A fitted model's guesses for materials that may not exist (not first-principles results)

ML-r2SCAN run on orthorhombic IrTaH₃ in No. 63 finished: shear modulus G = 80 GPa
ML-HSE06 run on cubic Fe₃AlN₄ in No. 215, V_Al (remark: further charges may be stable) finished: ε(1-/0) − Ev = 1.23 eV